According to ML-r²SCAN, Ru5Cu3 (Cmmm, No. 65) has a spin polarisation of current of 1 %.

At the ML-r²SCAN level, La5IrNb4 (P4/mmm, No. 123) shows a spin polarisation of current of 2 %.

According to ML-r²SCAN, Hf5VC5 (I41/a) has a spin polarisation of current of -5 %.

At the ML-r²SCAN level, VMn2S4 (Fd-3m, No. 227) shows a spin polarisation of current of 100 %.

At the ML-r²SCAN level, LiCuAg4H2F12 (C2/m, No. 12) shows a spin polarisation of current of -33 %.

According to ML-r²SCAN, ScMgZrFe (P4mm, No. 99) has a spin polarisation of current of 40 %.

At the ML-r2SCAN+U level, SmNi3Mn4O12 (Im-3, No. 204) (remark: 4f moments left out) shows a spin polarisation of current of 100 %.

At the ML-r²SCAN level, Nb2V3Al (P-62m, No. 189) shows a spin polarisation of current of -1 %.

At the ML-r²SCAN level, MgCuPd14 (Amm2) shows a spin polarisation of current of 14 %.

At the ML-r²SCAN level, AlGaCo2Ru2Rh2 (Pmn21) shows a spin polarisation of current of 31 %.

At the ML-r²SCAN level, MgPtCu14 (Amm2, No. 38) shows a spin polarisation of current of 18 %.

At the ML-r²SCAN level, RbCoH3 (P63/mmc, No. 194) shows a spin polarisation of current of 19 %.